Provenance: each value below was estimated by a machine-learned model emulating the named method, and none was calculated or measured. Some random noise has been added.

Based on estimated r2SCAN+rVV10, the separation energy per unit area (after relaxation, impurity kept on the side that minimizes the energy) for a film of CoAl(110) on MoB2(10-14) (rhombohedral MoB2 structure) with 1.4e15 Cl atoms per square centimetre at the interface (remark: this method has passed no lab check, and failed one on pairs that react) is estimated at 2.4 J/m².
Estimated r2SCAN+rVV10 predicts the relaxed work of adhesion for Rh(111) on LiNbO3(11-20) (lithium niobate structure) with N at an areal density of 12.2 nm^-2 between them (remark: this method failed a lab check: a work of adhesion's change between two substrates) to be 0.4 J/m².
If you need the pair binding strength (energy by which the neutral pair lies below its separate neutral constituents) for the 1NN complex of C at an interstitial site with Sb occupying one Si site in α-quartz SiO2, estimated HSE06 gives 3.70 eV.
The estimated r2SCAN prediction for the interface segregation energy of Al occupying one Si site at the interface of Si(110) with an overlayer of Lu (remark: an idealized interface) is -1.5 eV.
In the case of an interstitial Au atom and interstitial S in adjacent positions in the germanium lattice, the complex binding energy (sum of the two neutral formation energies minus that of the neutral pair) from estimated HSE06 is 1.3 eV.
With estimated HSE06, the cumulative binding energy for the vacancy-dopant cluster Sb3AlV in germanium (remark: all defects neutral) is 5.2 eV.
As for the Zn/SiGe(001) interface with one Mo atom in an interstitial position (remark: an idealized interface), the energy of segregation (dopant at the optimal interface site minus dopant in the semiconductor) with estimated r2SCAN comes out at about -1.90 eV.
